Estimated by a model fitted to DFT

surrogate HSE06 hybrid DFT predicts that the B_{Al}–Nb_{Al} center in w-aluminum nitride has a binding energy (positive if they attract) (B_Al(0) + Nb_Al(+2) → B_Al–Nb_Al(+2)) of 0.29 eV.
ML-predicted HSE06 hybrid DFT gives Sn on Mg's site next to interstitial Cl in MgO (space group Fm-3m) a binding energy (positive if they attract) (between neutral defects) of 1.16 eV.